All values below are estimates from a machine-learned model of what the named method would give, not calculations or measurements. Some random noise has been added.

The minimum segregation energy (interface minus semiconductor interior, at the most favourable site) that surrogate r2SCAN assigns to the Mo/Ge(001) interface with a substitutional Be atom (remark: an idealized interface) is -0.5 eV.
With the surrogate r2SCAN functional, the segregation energy (negative when the best interface site is more stable than a site inside the semiconductor) for an extra Ru atom between lattice sites placed at the IrGa (relaxed from COD 1523837)-on-Si(111) interface (remark: an idealized interface) works out to -2.21 eV.
Within surrogate r2SCAN, the interface segregation energy (lowest-energy interface site minus semiconductor bulk site) for vanadium at an interstitial site placed at the NiGe (MnP type)-on-Ge(111) interface (remark: an idealized interface) comes to -2.7 eV.
When the F_i defect located at the Si(001)/NiGe boundary (remark: an idealized interface) is treated with surrogate r2SCAN, the interface segregation energy (referenced to the dopant inside the semiconductor, negative if the best interface site attracts it) is -1.0 eV.
The interface segregation energy (referenced to the dopant inside the semiconductor, negative if the best interface site attracts it) for one C atom in an interstitial position at the Si(111) face beneath a layer of K (bcc) (remark: an idealized interface), according to surrogate r2SCAN, is -1.4 eV.
According to surrogate r2SCAN, the dopant segregation energy (positive if the dopant prefers the semiconductor interior to every interface site) for NbNi3 on Ge(111) with substitutional S on the Ge site at the interface (remark: an idealized interface) equals about -2.3 eV.
The interfacial segregation energy (energy at the preferred interface site, taking the semiconductor interior as zero) obtained with surrogate r2SCAN for an extra Co atom between lattice sites at the interface of ErSi on Ge(001) (remark: an idealized interface) is -1.8 eV.
When a single Sb atom replacing Si in the interfacial region of Er/Si(110) (remark: an idealized interface) is treated with surrogate r2SCAN, the interfacial segregation energy is -1.3 eV.
